Values estimated by a neural network for possibly hypothetical materials (not simulated directly).

According to ML-hybrid DFT (HSE06), melt-quenched amorphous magnesium silicon lanthanum oxynitride (Si/(Mg+Si+La) = 0.31, La/(Mg+Si+La) = 0.26, N/(N+O) = 0.34) (remark: a learned potential made the glass) has a predicted bandgap with tail states of 3.7 eV.

At the ML-r2SCAN+rVV10 level, the PbBi2Se4 homobilayer (remark: this method failed a lab check) shows a work of adhesion of 0.29 J/m².

According to ML-r2SCAN+rVV10, the (010) surface of CsRbTeF6 (P1) has a surface energy σ of 0.2 J/m².

At the ML-r2SCAN+rVV10 level, melt-quenched amorphous lanthanum hafnium silicon oxynitride (Hf/(La+Hf+Si) = 0.34, Si/(La+Hf+Si) = 0.11, N/(N+O) = 0.47) (remark: a learned potential made the glass) shows a mass density of 7.1 g/cm3.